Compound & Symmetry & Case & Theory & Phonon frequency at which cumulative κ$_{lat}$ reaches 90% of the total [cm-1] \\
\hline
Zn$_4$TeS$_3$ & R3m & 300 K & ML-r2SCAN & 100 \\